Q: What does an ML model of a dielectric-dependent hybrid with spin–orbit coupling give for the β-AlxIn1−xGaO3 (x = 0.75)–β-(AlxGa1−x)2O3 (x = 0.375) heterointerface on β-AlGaO3(−201) (remark: this method failed a lab check)?
A: The band offset CBM(β-Al0.75Ga1.25O3) − CBM(β-Al0.75In0.25GaO3) is 0.12 eV.

Task: estimate the ML-r²SCAN+rVV10 result for Fr2Rb2HfMg2I12 (P21/m).
Answer: estimated bandgap 2.44 eV

Task: estimate the ML-r2SCAN meta-GGA result for a-ZrO2 with a largely disordered Bi3Cr overlayer (remark: a learned potential made the glass).
Answer: unrelaxed work of separation 0.54 J/m2

Task: estimate the ML-r²SCAN+rVV10 result for Cu(001) on a Ga2O3(0001) (corundum structure) substrate (remark: this method failed a lab check).
Answer: work of separation W_sep 1.38 J/m2

Task: estimate the ML-r2SCAN meta-GGA result for Cs3F48Fr21Rh8 (P1, #1).
Answer: conduction-band effective mass 17.0 m₀

Q: What does ML-HSE06, on the structure from r²SCAN give for LiNbO3 (Imma)?
A: The high-frequency dielectric constant (HSE06) is 4.54.

Q: What does ML-r2SCAN meta-GGA give for a (01-12)-oriented Bi2CdSr3 surface (P-3m1, #164)?
A: The surface energy σ is 0.47 J/m2.

Q: What does ML-r²SCAN+rVV10 give for P63/mmc ZrNi3(0001) on P-4m2 InGaSb2(100) [zincblende (110)], fit 2 (remark: this method failed a lab check)?
A: The work of separation W_sep is 2.19 J/m2.

Task: estimate the ML model of a dielectric-dependent hybrid with spin–orbit coupling result for β-In0.25Ga1.75O3/β-Al1.25In0.25Ga0.5O3 on β-Al0.75Ga1.25O3(001) (remark: this method failed a lab check).
Answer: band offset CBM(β-Al1.25In0.25Ga0.5O3) − CBM(β-In0.25Ga1.75O3) 0.86 eV

Task: estimate the ML-r2SCAN meta-GGA result for Co4Ge2Ru4Ta3 (Cmc21, #36).
Answer: ω_p 1.86 eV

Task: estimate the ML-r²SCAN+rVV10 with HSE06 band edges result for monolayer WSe2 on NiTe2 (remark: this method failed a lab check).
Answer: electron Schottky barrier 1.06 eV

Q: What does ML-r²SCAN+rVV10 give for Sb(0001) on a TiO2(101) (rutile structure) substrate (remark: this method failed a lab check)?
A: The work of separation W_sep is 0.30 J/m2.

Task: estimate the ML-r²SCAN+rVV10 result for a (10-12)-oriented In4Mg surface (P-3m1, #164).
Answer: electron work function 3.95 eV

Task: estimate the ML-r²SCAN+U result for CoO16P4Si3 (Fdd2, #43).
Answer: bulk modulus B 43.9 GPa

Q: What does ML-r2SCAN meta-GGA give for a (001)-oriented Nb2O5Sn2 surface (P-1, #2)?
A: The chlorine adsorption energy calculated with the r²SCAN functional is -0.99 eV.

Q: What does ML-r²SCAN+D3 give for amorphous Ge26Si13Te61 (remark: a learned potential made the glass)?
A: The E_form is 0.05 eV atom⁻¹.

Task: estimate the ML-r²SCAN on a learned potential's paths result for interstitial Ba diffusion in BaIrMg5O6 (Cmcm, #63) (path: the easiest).
Answer: migration energy 1.54 eV

Q: What does ML-r²SCAN with HSE06 band edges give for a TaSi2/AlGaN2(0001) Schottky junction (remark: this method failed a lab check)?
A: The electron Schottky barrier is 1.55 eV.

Task: estimate the ML-r²SCAN and PBEsol+U result for BiBrCdSSe (C2/m, #12).
Answer: static relative permittivity 30.1

Q: What does ML-r²SCAN+rVV10 with HSE06 band edges give for the Zn_Ca defect in CaF6Sn2 (P-1, #2) (remark: further charges may be stable)?
A: The (0/−1) thermodynamic transition level above the valence band edge is 3.70 eV.

Q: What does ML-r²SCAN on a learned potential's paths give for W migration by the interstitial mechanism in Nb2WCr (P4/mmm) (path: the easiest)?
A: The migration energy is 0.51 eV.

Q: What does ML-r2SCAN meta-GGA give for Ga2O10Si3Sr (P21/m, #11)?
A: The conduction-band effective mass is 0.46 m₀.

Task: estimate the ML-r²SCAN+rVV10 with HSE06 band edges result for Pd(111) on a CaSnO3(001) (orthorhombic perovskite structure) substrate.
Answer: electron Schottky barrier 1.25 eV

Task: estimate the ML-HSE06 hybrid DFT result for Ag2PbSe3TeZn (Cm, #8).
Answer: estimated bandgap 0.00 eV

Task: estimate the ML-r2SCAN meta-GGA result for the Se–As antisite pair in AsPd2Se (P-6m2, #187) (charge: 0).
Answer: E_f (close antisite pair) 0.38 eV

Q: What does ML-r²SCAN+D3 give for glassy Sb37Te63 (remark: a learned potential made the glass)?
A: The E_form is 0.00 eV atom⁻¹.

Q: What does ML-r²SCAN with HSE06's shift give for glassy 57Lu2O3·34.7SiO2·8.3Y2O3 (remark: a learned potential made the glass; this method failed a lab check)?
A: The estimated Tauc gap is 5.47 eV.

Q: What does ML-r²SCAN+rVV10 with HSE06 band edges give for a MgO2H2(0001)/ferroelectric orthorhombic HfO2(110) stack?
A: The band offset VBM(MgO2H2) − VBM(HfO2) is -1.31 eV.

Q: What does ML-HSE06 with spin–orbit coupling give for the In0.125Al0.875As0.4375Sb0.5625–In0.4375Al0.5625As0.625P0.375 heterointerface on Hg0.3125Cd0.6875S(110) (remark: this method failed a lab check)?
A: The band offset CBM(In0.4375Al0.5625As0.625P0.375) − CBM(In0.125Al0.875As0.4375Sb0.5625) is -0.21 eV.

Task: estimate the ML-r²SCAN+rVV10 result for glassy 37.9Ta2O5·38.6TiO2·23.4SiO2 (remark: a learned potential made the glass).
Answer: Young's modulus (Y) 90 GPa

Q: What does ML-r²SCAN+rVV10 give for Mg(0001) deposited on ThSiO4(100) (remark: this method failed a lab check)?
A: The work of separation W_sep is 0.81 J/m2.

Q: What does ML-DFT-LDA give for a (11-20)-oriented AgGaSr surface (P-6m2, #187)?
A: The surface energy σ is 0.89 J/m2.